Machine-learning estimates for materials that may not exist

crystal & symmetry & system & method & ionization energy [eV] \\
\hline
ruthenium phosphide RuP$_4$ & P2$_1$/c & (001) surface & ML-r²SCAN+rVV10 & 5.29 \\
rubidium niobium selenide RbNbSe$_3$ & P2$_1$2$_1$2$_1$ & (001) surface & ML-r²SCAN+rVV10 & 4.86 \\
ZnAlZrN3 & P21 & (101) surface & ML-DFT (r2SCAN) & 4.98 \\
copper strontium oxide Cu$_3$SrO$_4$ & C2/c & (11$\bar{1}$) surface & ML-DFT (r2SCAN) & 4.28 \\
MgScGaS4 & P2/c & (001) surface & ML-r²SCAN+rVV10 & 6.57 \\
copper mercury nickel oxide CuHg$_2$NiO$_4$ & P2/c & (001) surface & ML-DFT (r2SCAN) & 4.97 \\
zinc iron oxide ZnFe$_2$O$_4$ & Fd$\bar{3}$m & (100) surface & ML-r²SCAN+U & 5.71 \\
radium beryllium oxide RaBeO$_2$ & I$\bar{4}$2d & (110) surface & ML-DFT (r2SCAN) & 3.52 \\
RbAgO & P4/nmm & (001) surface & ML-r²SCAN+rVV10 & 2.61 \\
Li$_3$PSe$_4$ (110) & P$\bar{4}$3m & - & ML-r²SCAN+rVV10 & 5.49 \\
Zr3PoO8 & P-1 & (21-1) surface & ML-DFT (r2SCAN) & 6.24 \\
Ca5SrMg2Si4O16 & C2/m & (101) surface & ML-DFT (r2SCAN) & 5.44 \\
Mg$_3$Se$_2$S (001) & Cc & - & ML-r²SCAN+rVV10 & 6.43 \\
In3ClF2 & P213 & (100) surface & ML-DFT (r2SCAN) & 4.87 \\
sodium bismuth copper fluoride NaBiCu$_2$F$_8$ & I422 & (332) surface & ML-DFT (r2SCAN) & 7.43 \\
yttrium aluminum gallium arsenide YAl$_2$Ga$_3$As$_6$ & Pna2$_1$ & (101) surface & ML-DFT (r2SCAN) & 5.00 \\
C$_{10}$H$_{11}$NO$_2$S (010) & P$\bar{1}$ & - & ML-r²SCAN+rVV10 & 5.35 \\
Ca2ZnAs2 & Ibam & (010) surface & ML-DFT (r2SCAN) & 3.48 \\
Sn$_2$SiO$_6$ (100) & P2$_1$/c & - & ML-r²SCAN+rVV10 & 7.96 \\
ordered GeTe$_{0.75}$Se$_{0.25}$ (10$\bar{1}$) & P2/c & - & ML-r²SCAN+rVV10 & 4.56 \\
magnesium thorium oxide MgThO$_3$ & Pnma & (001) surface & ML-DFT (r2SCAN) & 5.90 \\
La$_2$P$_3$N$_7$ (001) & P$\bar{4}$2$_1$m & - & ML-DFT (r2SCAN) & 4.16 \\
Zn$_2$AlSbN$_4$ (010) & Pmn2$_1$ & - & ML-DFT (r2SCAN) & 5.58 \\
Ba5Sr2HfO9 & Cmcm & (130) surface & ML-DFT (r2SCAN) & 3.18 \\